Surrogate-model predictions

Task: estimate the ML-estimated r2SCAN+rVV10 result for the Im-3m Ta (110)/Pm-3m LaPd3 (111) interface.
Answer: work of separation 3.54 J/m²